Rough figures, taken from calculations and perturbed at random

Calculations on the Sr(La)–Hf(La) pair in A-type La₂O₃ with approximate HSE06 hybrid DFT (remark: the host may rearrange around Sr_La(+1)) yield an E_bind (Fermi level at the host's own trapped hole's level, positive = bound) of 0.52 eV.

With approximate HSE06 hybrid DFT, we obtain for the Hᵢ–C(O) pair in HfO₂ [Pca2₁] an E_bind (C(O)[-2] + Hᵢ[+1] ⇌ (C(O)-Hᵢ)[-1], positive = bound) of 1.93 eV.

With approximate HSE06 hybrid DFT, we obtain for the Naᵢ–Pt(Si) pair in diamond cubic Si [Fd3̄m] an E_bind (Fermi energy at mid-gap, positive = bound) of 0.51 eV.

Calculations on F on O's site next to Zr on Ga's site in β-Ga2O3 [C2/m] with approximate HSE06 hybrid DFT yield an E_bind (neutral pair from neutral constituents, positive = bound) of -0.5 eV.

With approximate HSE06 hybrid DFT, we obtain for Mg on B's site next to O on N's site in BN [F-43m] an E_bind (Fermi energy at the valence band edge, positive = bound) of 1.98 eV.

Calculations on the Si(Zr)–La(Zr) pair in baddeleyite (ZrO₂) with approximate HSE06 hybrid DFT (remark: the host may rearrange around La_Zr–Si_Zr(+2); the host may rearrange around La_Zr(+2)) yield an E_bind (Fermi level at the host's own trapped hole's level, positive = bound) of 1 eV.

With approximate HSE06 hybrid DFT, we obtain for Zr on In's site next to Zr on In's site in bixbyite In2O3 [Ia-3] an E_bind (neutral pair from neutral constituents, positive = bound) of -0.36 eV.

Calculations on the Hᵢ–Hᵢ pair in zinc-blende ZnSe [F4̄3m] with approximate HSE06 hybrid DFT yield an E_bind (neutral pair from neutral constituents, positive = bound) of 3.62 eV.